Surrogate-model predictions

Calculations on the hydrogen-antimony pair (H_i–Sb_C) in diamond (carbon) with surrogate hybrid DFT (HSE06) yield a binding energy for Fermi energy at mid-gap (energy released on pairing) of -0.12 eV.

With estimated hybrid DFT (HSE06), we obtain for the indium-copper pair (In_i–Cu_i) in bixbyite indium sesquioxide (remark: shallow levels aren't counted) a (0/+1) CTL above the VBM of 2.55 eV.

With ML-estimated hybrid DFT (HSE06), we obtain for Hf on Ca's site next to interstitial Li in CaF2 [Fm-3m] a binding energy for neutral pair from neutral constituents (energy released on pairing) of 0.93 eV.

With surrogate hybrid DFT (HSE06), we obtain for the carbon-titanium pair (C_i–Ti_Si) in 4H-silicon carbide (remark: shallow levels aren't counted) a (-2/-1) CTL above the VBM of 2.74 eV.